ML estimates for real and hypothetical materials (not first-principles results):

We ran ML-r2SCAN meta-GGA on amorphous La41Al32Ge27 oxide (remark: a learned potential made the glass) and found that its formation energy per atom is -3.10 eV per atom.